Estimates from a network trained on simulations for known or invented materials (not calculations)

[ML-r²SCAN] SiGe(110) covered by HfPt3: interface energy per unit area = 0.7 J/m^2
[ML-r²SCAN] ZnO(10-10) covered by WIr3: interface energy per unit area = 2.5 J/m^2